Predictions of a model fitted to DFT for possibly hypothetical materials

formula & symmetry & theory & elastic stiffness constant C$_{11}$ [GPa] \\
\hline
V3NiRh4 & Pmmm & ML-DFT-r2SCAN & 346 \\
Sc$_6$PoO$_{12}$ & R$\bar{3}$, No. 148 & ML-DFT-r2SCAN & 270 \\
P7H7AsO5Te & P-1 & ML-r²SCAN+rVV10 & 23 \\
Al$_2$GaAg$_3$Te$_6$ & Pna2$_1$, No. 33 & ML-r²SCAN+rVV10 & 70 \\
Sr$_4$PSe$_2$ & Cmcm, No. 63 & ML-r²SCAN+rVV10 & 79 \\
CrNbZn4 & F-43m & ML-DFT-r2SCAN & 242 \\
ZrTiAgAu & P4mm, No. 99 & ML-DFT-r2SCAN & 184 \\
Ba3Ni4In4 & Immm & ML-DFT-r2SCAN & 75 \\